SeIrPt2 (P4/mmm), (001) surface / ML-r²SCAN / work function Φ: 4.8 eV
MgGa3SiAs5 (C222), (601) surface / ML-r2SCAN+rVV10 / ionization potential (IP): 5.2 eV